Estimates for ideal, clean interfaces

Compound  Theory  Remark  Work of separation W_sep [J m-2]
tetragonal TiSb2(110)/orthorhombic BaBr2(001)  surrogate r2SCAN+rVV10  this method failed a lab check: work of separation  0.51